Surrogate-model predictions (not calculations).

At the ML-DFT (r2SCAN) level, PtNi3Ga2In2Hf12 (P4/mmm) shows a bulk modulus K of 133 GPa. According to ML-r2SCAN+rVV10 with HSE06 band edges, CdF2(111) covered by Ga(010) has a barrier height Φ_Bn of 0.26 eV.